Approximate values from a learned model for known or invented materials.

Crystal; Space group; Method; Absorption of a small sphere in water (400 to 700 nm) [μm²/μm³]
Ag1 Ga4 Ti1 Y2; R-3m; ML-DFT-r2SCAN; 13
VMnDyBa; F-43m; ML-DFT-r2SCAN; 20
Mg15 Sn1; P-6m2; ML-DFT-r2SCAN; 5.4
Fe1 Ga2 Nb1; P4/mmm; ML-DFT-r2SCAN; 13